Surrogate-model predictions

With surrogate HSE06, we obtain for a single Sb atom replacing Si immediately neighbouring S substituting for Si in 4H-SiC in P63mc (remark: shallow levels aren't counted) a +2/+1 transition level relative to the CBM (downward) of 1.49 eV.
With ML-HSE06, we obtain for the Co interstitial and the P-on-N substitution on neighbouring sites in wurtzite GaN in P63mc (remark: shallow levels aren't counted) a CBM-referenced depth of ε(+3/+2) of 2.87 eV.
Calculations on germanium at a zirconium site beside a Ba_Zr substitution in m-ZrO2 with surrogate HSE06 (remark: shallow levels aren't counted) yield a transition level below conduction band (+1/0) of 4.56 eV.